# ML estimates for materials that may not exist (not calculations)

ML-r²SCAN run on AgGdO2 [R-3m], neutral Gd vacancy, Gd-rich finished: defect formation energy = 12.8 eV
ML-r²SCAN run on a-Zr88H12 (2.107 g/cc) (remark: a learned potential made the glass) finished: low-frequency dielectric constant = 17
ML-HSE run on MnVCl4 [No. 13] finished: predicted band gap = 4.0 eV
ML-r²SCAN run on Th6As13Pd3S5 [No. 25] (remark: without LO-TO splitting) finished: ω_max(Γ) = 305 cm⁻¹
ML-r²SCAN run on Sr7Y6SeF30 [No. 148] finished: mh* = 16 mₑ
ML-r²SCAN run on amorphous Fe28Ga46Al26 (remark: a learned potential made the glass) finished: density = 6.1 g/cm³
ML-r²SCAN run on SrMg4O5(010) [No. 36] finished: valence band maximum below the vacuum level = 4.6 eV
ML-HSE run on MgZrAgSn [No. 2] finished: predicted band gap = 0.0 eV